Estimated by a model fitted to DFT

At the ML-estimated HSE06 hybrid DFT level, Cd on B's site next to Ge on B's site in h-BN (P63/mmc) (remark: shallow levels aren't counted) shows a double acceptor level (-/2-) above E_v of 4.15 eV.
According to ML-predicted HSE06 hybrid DFT, a vacancy of Ga next to interstitial Li in β-Ga2O3 (C2/m) (remark: shallow levels aren't counted) has a donor level (+/0) above E_v of 1.19 eV.